Rough figures, taken from calculations and perturbed at random

approximate HSE predicts that the Ba–Si complex (Ba_Hf–Si_Hf) in monoclinic hafnium(IV) oxide [P2_1/c, no. 14] (remark: the host may rearrange around Ba_Hf–Si_Hf(0)) has a (0/-2) level relative to the valence band maximum of 2.22 eV.

approximate HSE gives the Be–In complex (Be_Ga–In_Ga) in wurtzite gallium mononitride [P6_3mc, no. 186] a complex binding energy for Fermi energy at the conduction band edge (isolated defects minus complex) of 0.34 eV.